# Learned estimates of DFT results for known or invented materials (not calculations)

## BiInSe₃ (space group P2₁/m)
ML-r2SCAN+rVV10 results
hole effective mass mp*: 0.82 m_0

## SrNiPHO5 (space group P-1)
ML-r2SCAN results
hole effective mass mp*: 8.4 m_0

## Ba₁₄TiAs₄O₃₂ (space group I4/mmm)
ML-r2SCAN, averaged at 300 K, over all directions results
⟨mh*⟩: 3.8 m_0

## CsCu₃TiS₄ (space group P2₁/m)
ML-r2SCAN results
hole effective mass mp*: 1.71 m_0

## Ba₃HfSe₅ (space group C2/m)
ML-r2SCAN+rVV10 results
hole effective mass mp*: 0.93 m_0

## Ga₃Si₄BAu₄F₂₄ (space group Cm)
ML-r2SCAN results
hole effective mass mp*: 4.5 m_0

## Cs₇MgAsS₆ (space group P-3)
ML-r2SCAN results
hole effective mass mp*: 10.9 m_0

## Ca₃Mg₃Cd₂Br₁₆ (space group C2/c)
ML-r2SCAN+rVV10 results
hole effective mass mp*: 4.3 m_0

## KAlPaN₃ (space group Cmcm)
ML-r2SCAN results
hole effective mass mp*: 1.39 m_0

## ZrNb₂O₅ (space group P-1)
ML-r2SCAN+rVV10 results
hole effective mass mp*: 1.66 m_0

## Y2CrNbO8 (space group Cmmm)
ML-r2SCAN+U results
hole effective mass mp*: 2.74 m_0

## Li4FeGeO6 (space group C2)
ML-r2SCAN+U results
hole effective mass mp*: 3.3 m_0

## TlNbOCl₄ (space group Pbca)
ML-r2SCAN+rVV10 results
hole effective mass mp*: 1.70 m_0

## MgGe2I6 (space group P-31m)
ML-HSE06 with spin-orbit coupling where it matters, averaged at 300 K results
average effective mass of holes with the HSE06 hybrid functional: 1.15 m_0

## Ca₄NdYRu₂O₁₂ (space group R3m)
ML-r2SCAN results
hole effective mass mp*: 5.7 m_0

## Rb₃Li₆VO₇ (space group P2₁/m)
ML-r2SCAN results
hole effective mass mp*: 5.1 m_0

## Na₈CeGe₆O₁₈ (space group R-3m)
ML-r2SCAN results
hole effective mass mp*: 4.7 m_0

## V₂MgCr₂B₂P₄O₁₈ (space group P-1)
ML-r2SCAN+U results
hole effective mass mp*: 28.8 m_0

## AgPtSbS₃ (space group P2₁2₁2₁)
ML-r2SCAN results
hole effective mass mp*: 1.26 m_0

## NaCuHfSe₃ (space group Pnma)
ML-r2SCAN results
hole effective mass mp*: 0.73 m_0

## Cs₂LaCuBr₆ (space group P-3m1)
ML-r2SCAN+rVV10 results
hole effective mass mp*: 9.8 m_0

## Mn₂WO₅ (space group Immm)
ML-r2SCAN+U results
hole effective mass mp*: 2.52 m_0

## La8Mo7O24 (space group P-1)
ML-r2SCAN results
hole effective mass mp*: 5.5 m_0

## Fr₅AtBr₄ (space group Immm)
ML-r2SCAN+rVV10 results
hole effective mass mp*: 2.17 m_0